Within ML-DFT (r2SCAN), a neutral nitrogen vacancy defect in RbPaN2 (R-3m, rhombohedral) (in the nitrogen-rich limit) is found to have a defect formation energy of 4.02 eV.
Within ML-DFT-PBEsol, ThCu2As2 (P-3m1, trigonal) is found to have a shear elastic modulus of 40.1 GPa.
Within ML-r2SCAN+rVV10, C14H32B2VO18 (P-1, triclinic) is found to have a formation energy per atom of -0.86 eV/atom.
Within ML-r2SCAN+rVV10 with HSE06 band edges, a phosphorus-on-sulfur substitution in arsenic trisulfide (P-1, triclinic) (defect formation energy minimized over growth conditions) (remark: further charges may be stable) is found to have a defect formation energy E^f for a mid-gap Fermi level of 1.79 eV.